Surrogate-model predictions for real and hypothetical materials (not first-principles results):

Sc$_{6}$P$_{2}$Te (P2$_{1}$/c) / ML-r2SCAN / interband imaginary permittivity ε″ at 3 eV: 9.0
Sc$_{4}$GeAs$_{2}$Se (P2/m) / ML-r2SCAN / interband imaginary permittivity ε″ at 3 eV: 11.3
Mg2AlPd9 (P4/mmm) / ML-r2SCAN / interband imaginary permittivity ε″ at 3 eV: 10.4
Hf$_{12}$Fe$_{3}$Si$_{3}$Ge$_{10}$ (Cm) / ML-r2SCAN / interband imaginary permittivity ε″ at 3 eV: 16.1
intermetallic YRhCuAl (I-4m2) / ML-r2SCAN / interband imaginary permittivity ε″ at 3 eV: 11.5
La2NiAu (P21/m) / ML-r2SCAN / interband imaginary permittivity ε″ at 3 eV: 10.2
intermetallic CaVNi (Pmmn) / ML-r2SCAN / interband imaginary permittivity ε″ at 3 eV: 12.2
scandium zinc germanide (ScZnGe) (Amm2) / ML-r2SCAN / interband imaginary permittivity ε″ at 3 eV: 16.9
intermetallic Pd$_{3}$Ni$_{4}$Al (P4/mmm) / ML-r2SCAN / interband imaginary permittivity ε″ at 3 eV: 9.8
intermetallic YAg$_{5}$ (P6/mmm) / ML-r2SCAN / interband imaginary permittivity ε″ at 3 eV: 4.80
intermetallic Hf$_{4}$Pd$_{5}$Pt$_{2}$Rh$_{5}$ (Im-3m) / ML-r2SCAN / interband imaginary permittivity ε″ at 3 eV: 22.1
tungsten copper germanide (WCu$_{9}$Ge$_{2}$) (P4/mmm) / ML-r2SCAN / interband imaginary permittivity ε″ at 3 eV: 11.6